Estimates from a network trained on simulations for known or invented materials (not first-principles results).

| formula | space group | theory | ΔE_f [eV per atom] |
|---|---|---|---|
| PtS-type PtO | - | ML-r²SCAN | -0.4 |
| tetragonal Pt₁₀GaZnTiHf | P4/mmm | ML-r²SCAN | -0.8 |
| KSi2Se4 | C2/m | ML-r2SCAN+rVV10 | -0.7 |
| cubic Ta₂Ca₂S₇ | Fd3̄m | ML-HSEsol | -1.4 |
| monoclinic In₂Au₄Sb₃ | C2/m | ML-r²SCAN | -0.1 |
| cubic Ni₆GeO₈ | Fm3̄m | ML-HSE | -1.4 |
| monoclinic CoGa₂InO₆ | P2₁/c | ML-r²SCAN | -1.8 |
| monoclinic Rh₈Ir₄Sn₂₆Ga₁₃Ca₉ | C2 | ML-r²SCAN | -0.5 |
| LaNi5Sc2 | Immm | ML-r²SCAN | -0.4 |
| hexagonal AlBeAsTe | P6₃mc | ML-r²SCAN | -0.5 |
| HoAgSe2 | P212121 | ML-r²SCAN | -1.4 |
| monoclinic MoGaYO₆ | P2₁/c | ML-r2SCAN+rVV10 | -2.7 |